Estimated by a model fitted to DFT

{"compound": "AgInS2(101)/AcOBr(001) interface", "method": "estimated r2SCAN+rVV10", "ideal work of separation [J m⁻²]": 0.24}